Surrogate-model predictions

monoclinic ZrO2, As_O-Re_Zr pair | surrogate HSE06 (remark: shallow levels aren't counted) | transition level below conduction band (0/-1): 1.22 eV